Estimates for ideal, clean interfaces

[ML-estimated r2SCAN+rVV10] monoclinic ZrTe3(001) grown on cubic ScSe(100): work of separation = 1.04 J/m²
[ML-estimated r2SCAN+rVV10] kesterite-type Cu2ZnSnS4(100) grown on hexagonal GaN(11-20): work of separation = 0.82 J/m²
[ML-estimated r2SCAN+rVV10] Pm-3n Nb3Au(110) on Pm-3m NbRh3(100): work of separation = 4.9 J/m²
[ML-estimated r2SCAN+rVV10] hexagonal TiSe(10-10) grown on cubic YMg(100): work of separation = 1.79 J/m²